Estimated by a model fitted to DFT

Formula; Space group; System; Theory; Remark; Result
polar orthorhombic HfO2; -; As on O's site next to F on O's site; ML-HSE06; shallow levels aren't counted; 0/-2 ionization level above the VBM 5.45 eV
alpha-Al2O3; R-3c; Ti on Al's site next to interstitial Fe; surrogate HSE06; shallow levels aren't counted; location of ε(0/-1) above the valence band edge 6.18 eV
bixbyite In2O3; Ia-3; complex of Li at a site normally held by In and an interstitial O atom at nearest-neighbour separation; surrogate HSE06; -; binding energy (positive if they attract) (Li_In(-1) + O_i(+1) → Li_In–O_i(0)) 2.43 eV
C; Fd-3m; Ti interstitial in the +1 charge state, diamond-cubic; ML-predicted r2SCAN; -; migration enthalpy 1.9 eV